# Values estimated by a neural network for real and hypothetical materials (not simulated directly)

We ran ML-r2SCAN with HSE06 band edges on Te on Pd's site in PdGeTeO6 (P-31c) (in the growth that favours it most) (remark: further charges may be stable) and found that its defect formation energy with E_F halfway between the VBM and CBM is 2.25 eV.
We ran an ML model of the study of a defect (r2SCAN, against HSE06's band edges) on a Ta interstitial defect in W4Hf3Lu4Se12S9 (#12) (remark: further charges may be stable) and found that its defect formation energy E_f (E_F at midgap, most favorable chemical potentials) is 2.42 eV.
We ran ML-r2SCAN with HSE06 band edges on interstitial O in Sc25InO39 (P1) (in the growth that favours it most) (remark: further charges may be stable) and found that its defect formation energy with E_F halfway between the VBM and CBM is 1.11 eV.
When a Ga monovacancy in RuGa4O8 (#12) (under the most favorable growth conditions for the defect) is calculated with ML-r2SCAN with HSE06 band edges (remark: further charges may be stable), the defect formation energy with E_F halfway between the VBM and CBM is 2.36 eV.
When an I substitutional on S in PdMgS2 (#63) (under the most favorable growth conditions for the defect) is calculated with ML-r2SCAN+rVV10 with HSE06 band edges (remark: further charges may be stable), the defect formation energy with E_F halfway between the VBM and CBM is 1.46 eV.
We ran ML-r2SCAN+rVV10 with HSE06 band edges on a N substitutional on Te in CdHg2MgTe4 (#121) (under the most favorable growth conditions for the defect) (remark: further charges may be stable) and found that its defect formation energy with E_F halfway between the VBM and CBM is 3.49 eV.
When a H interstitial defect in andalusite (Al2SiO5) is calculated with an ML model of the study of a defect (r2SCAN, against HSE06's band edges) (remark: further charges may be stable), the defect formation energy E_f (E_F at midgap, most favorable chemical potentials) is 1.28 eV.
When a Cu interstitial defect in HgK2SiO4 (#82) (under the most favorable growth conditions for the defect) is calculated with ML-r2SCAN with HSE06 band edges (remark: further charges may be stable), the defect formation energy with E_F halfway between the VBM and CBM is 1.36 eV.